Task: estimate the ML-r²SCAN result for NbZnAu in Imm2.
Answer: interband ε2 (5 eV) 10.1

Task: estimate the ML-r²SCAN+U result for ZnBi2O4 in Cmcm (at 300 K).
Answer: median free path (heat carriers) 6.9 nm

Task: estimate the ML-r²SCAN result for tetragonal LaRuBi in I4/mmm, #139.
Answer: resistivity times mean free path along worst axis 78 ×10⁻¹⁶ Ω m²

Task: estimate the ML-r²SCAN result for cubic BaAl4F12 in Im-3m, #229.
Answer: interband ε2 (1 eV) 0.333

Q: What does ML-r²SCAN give for monoclinic Pt4Fe5Ge in C2/m, #12?
A: The reflectance (633 nm) is 59.8 %.

Q: What does ML-r²SCAN+rVV10 and r²SCAN give for monoclinic SrCdSb in C2/m, #12?
A: The hole Frohlich coupling is 0.54.

Task: estimate the ML-r²SCAN result for tetragonal Zr2ScZn in P4/mmm, #123.
Answer: lowest plasmon 15.1 eV

Task: estimate the ML-r²SCAN result for cubic TmAlF6 in Fm-3m, #225 (remark: 4f moments left out).
Answer: magnetic moment 0.000 μB per atom